# Neural-network predictions for known or invented materials

crystal  space group  theory  modulus of rigidity [GPa]
Au<sub>2</sub>Zn<sub>3</sub>Zr  P6/mmm, #191  ML-r²SCAN  59
InPSeS3  R3  ML-r2SCAN+rVV10  12.6
Ba<sub>2</sub>O<sub>6</sub>PoZn  Fm-3m, #225  ML-r²SCAN  61
K2Pt(CN)6  P-31m  ML-r²SCAN  4.57